Calculated results with some random noise added

{"compound": "tetragonal strontium titanate", "space_group": "I4/mcm", "system": "vacancy-assisted diffusion of substitutional S on O sites, q=+2", "method": "approximate r²SCAN", "migration barrier for 3D percolation [eV]": 1.13}
{"compound": "cuprite cuprous oxide", "space_group": "Pn-3m", "system": "Fe interstitial migration, q=+1, unpaired electrons: 3", "method": "approximate r²SCAN", "remark": "The search reached its limit of time before it had tried every likely hop, so a lower path is likelier than usual; The lowest form's or the saddle's largest moves, in the smaller cell and then in HSE06, add up to over 0.8 Å, so HSE06's value is less sure", "migration barrier for 3D percolation [eV]": 0.78}
{"compound": "TiO2", "space_group": "I41/amd", "system": "Ag migration by the interstitial mechanism, anatase, charge +2, unpaired electrons: 1", "method": "approximate r²SCAN", "migration barrier for 3D percolation [eV]": 0.84}
{"compound": "bixbyite indium oxide", "space_group": "Ia-3", "system": "He interstitial migration, q=0", "method": "approximate r²SCAN", "migration barrier for 3D percolation [eV]": 0.58}
{"compound": "fluorite-type calcium fluoride", "space_group": "Fm-3m", "system": "vacancy-assisted diffusion of substitutional Si on Ca sites, q=0", "method": "approximate r²SCAN", "migration barrier for 3D percolation [eV]": 1.87}
{"compound": "C", "space_group": "Fd-3m", "system": "vanadium migration by the interstitial mechanism, diamond-cubic, charge +1", "method": "approximate r²SCAN", "migration barrier for 3D percolation [eV]": 3.25}
{"compound": "zircon-type ZrSiO4", "space_group": "I41/amd", "system": "Hf interstitial migration, q=+4", "method": "approximate HSE06", "migration energy (Em) parallel to [0 0 1] [eV]": 1.07}
{"compound": "zinc-blende ZnTe", "space_group": "F-43m", "system": "W interstitial migration, q=0, unpaired electrons: 4", "method": "approximate HSE06", "remark": "The search reached its limit of time before it had tried every likely hop, so a lower path is likelier than usual", "migration barrier for 3D percolation [eV]": 1.11}
{"compound": "ordered crystalline IGZO", "space_group": "P2/m", "system": "Na interstitial migration, q=+1", "method": "approximate HSE06", "migration energy (Em) parallel to [0 1 0] [eV]": 0.56}
{"compound": "4H-silicon carbide", "space_group": "P63mc", "system": "Mo interstitial migration, q=+1, unpaired electrons: 1", "method": "approximate r²SCAN", "migration energy barrier Em parallel to the (0 0 1) plane [eV]": 3.28}
{"compound": "WC-type tantalum nitride", "space_group": "P-6m2", "system": "vacancy-assisted diffusion of substitutional Re on Ta sites", "method": "approximate r²SCAN", "migration energy barrier Em parallel to the (0 0 1) plane [eV]": 3.67}
{"compound": "rhombohedral lithium tantalate", "space_group": "R3c", "system": "Mo interstitial migration, q=+6", "method": "approximate r²SCAN", "remark": "In r2SCAN the search met a form with two or more host atoms on other elements' sites, 2.7 eV under the path's top; The lowest form's or the saddle's largest moves, in the smaller cell and then in HSE06, add up to over 0.8 Å, so HSE06's value is less sure", "migration energy barrier Em parallel to the (0 0 1) plane [eV]": 4.12}
{"compound": "rutile germanium dioxide", "space_group": "P42/mnm", "system": "F interstitial migration, q=-1", "method": "approximate r²SCAN", "migration energy (Em) parallel to [0 0 1] [eV]": 0.15}
{"compound": "MoS2", "space_group": "P63/mmc", "system": "Be migration by the interstitial mechanism, bulk 2H, charge +2", "method": "approximate HSE06", "migration energy barrier Em parallel to the (0 0 1) plane [eV]": 0.74}
{"compound": "zinc-blende ZnS", "space_group": "F-43m", "system": "vacancy-assisted diffusion of substitutional N on S sites, q=+1", "method": "approximate HSE06", "migration barrier for 3D percolation [eV]": 2.53}
{"compound": "HfSiO4", "space_group": "I41/amd", "system": "N migration by the vacancy mechanism, zircon-type, on O's site, paired with a vacancy of O, charge +1", "method": "approximate HSE06", "remark": "In r2SCAN a form with the empty site further from the guest, or the host further rearranged, lies up to 0.4 eV below the lowest compact form", "migration energy (Em) parallel to [1 0 0] [eV]": 2.3}
{"compound": "SnO2", "space_group": "P42/mnm", "system": "Sb migration by the interstitial mechanism, rutile, charge +5", "method": "approximate r²SCAN", "remark": "In r2SCAN a form with the displaced host atom further from the guest, or the host further rearranged, lies up to 0.4 eV below the lowest compact form", "migration energy (Em) parallel to [0 0 1] [eV]": 1.55}
{"compound": "ordered ferroelectric Hf0.5Zr0.5O2", "space_group": "Pc", "system": "Ar interstitial migration, q=0", "method": "approximate r²SCAN", "remark": "r2SCAN's barrier changed by -0.35 eV from the smaller supercell to the larger, so it may not be converged in the cell's size", "migration energy (Em) parallel to [0 0 1] [eV]": 1.17}
{"compound": "bixbyite yttrium oxide", "space_group": "Ia-3", "system": "P interstitial migration, q=+5", "method": "approximate r²SCAN", "remark": "r2SCAN's barrier changed by -0.50 eV from the smaller supercell to the larger, so it may not be converged in the cell's size", "migration barrier for 3D percolation [eV]": 2.5}
{"compound": "orthorhombic disilicon dinitride oxide", "space_group": "Cmc21", "system": "Ar interstitial migration, q=0", "method": "approximate r²SCAN", "migration energy (Em) parallel to [0 0 1] [eV]": 0.84}
{"compound": "Sc2O3", "space_group": "Ia-3", "system": "Ta migration by the interstitial mechanism, bixbyite, charge +5", "method": "approximate r²SCAN", "remark": "r2SCAN's barrier changed by -0.33 eV from the smaller supercell to the larger, so it may not be converged in the cell's size", "migration barrier for 3D percolation [eV]": 3.48}
{"compound": "tetragonal zirconia", "space_group": "P42/nmc", "system": "Si interstitial migration, q=+4", "method": "approximate r²SCAN", "remark": "The lowest form's or the saddle's largest moves, in the smaller cell and then in HSE06, add up to over 0.8 Å, so HSE06's value is less sure", "migration barrier for 3D percolation [eV]": 2.85}
{"compound": "polar orthorhombic hafnium oxide", "space_group": "Pca21", "system": "B interstitial migration, q=-1", "method": "approximate r²SCAN", "migration energy (Em) parallel to [1 0 0] [eV]": 1.19}
{"compound": "wurtzite gallium nitride", "space_group": "P63mc", "system": "vacancy-assisted diffusion of substitutional Ge on Ga sites, q=-2", "method": "approximate HSE06", "migration energy barrier Em parallel to the (0 0 1) plane [eV]": 2.76}
{"compound": "AlN", "space_group": "P63mc", "system": "Fe migration by the vacancy mechanism, wurtzite, on Al's site, paired with a vacancy of Al, charge -3, unpaired electrons: 5", "method": "approximate r²SCAN", "migration energy barrier Em parallel to the (0 0 1) plane [eV]": 1.77}
{"compound": "GaSb", "space_group": "F-43m", "system": "F migration by the interstitial mechanism, zinc-blende, charge -1", "method": "approximate r²SCAN", "migration barrier for 3D percolation [eV]": 0.66}
{"compound": "ordered zinc-blende In0.5Ga0.5As", "space_group": "P-4m2", "system": "N interstitial migration, q=0, unpaired electrons: 1", "method": "approximate HSE06", "remark": "In r2SCAN, at the highest saddle, a mostly filled level lies 0.45 eV above the host's conduction edge, so with that method's gap the defect may not hold this charge there", "migration energy barrier Em parallel to the (0 0 1) plane [eV]": 0.95}
{"compound": "zinc-blende indium phosphide", "space_group": "F-43m", "system": "vacancy-assisted diffusion of substitutional B on In sites, q=-3", "method": "approximate r²SCAN", "migration barrier for 3D percolation [eV]": 2.91}
{"compound": "Ti", "space_group": "P63/mmc", "system": "Mg migration by the vacancy mechanism, hcp, on Ti's site, paired with a vacancy of Ti", "method": "approximate r²SCAN", "migration energy barrier Em parallel to the (0 0 1) plane [eV]": 0.76}
{"compound": "corundum alumina", "space_group": "R-3c", "system": "vacancy-assisted diffusion of substitutional Be on Al sites, q=-4", "method": "approximate r²SCAN", "remark": "The guest and the vacancy have formal charges of one sign, so they may repel, and be kept together only by the definition", "migration energy barrier Em parallel to the (0 0 1) plane [eV]": 2.59}
{"compound": "Si", "space_group": "Fd-3m", "system": "O migration by the interstitial mechanism, diamond-cubic, charge 0", "method": "approximate r²SCAN", "remark": "At the highest saddle the closed shell isn't the lowest electronic state", "migration barrier for 3D percolation [eV]": 2.69}
{"compound": "SiO2", "space_group": "P3221", "system": "F migration by the vacancy mechanism, α-quartz, on O's site, paired with a vacancy of O, charge +1", "method": "approximate HSE06", "remark": "r2SCAN's barrier changed by +0.31 eV from the smaller supercell to the larger, so it may not be converged in the cell's size; The r2SCAN search in 72 sites also met a path whose top is at only about 4.1 eV; At the highest saddle the closed shell isn't the lowest electronic state", "migration barrier for 3D percolation [eV]": 5.03}